Rough figures, taken from calculations and perturbed at random

* monoclinic Ga2O3, N(O)–N(O) center: approximate HSE06 hybrid DFT binding energy (positive if they attract) (N_O(0) + N_O(0) → N_O–N_O(0)) 1.84 eV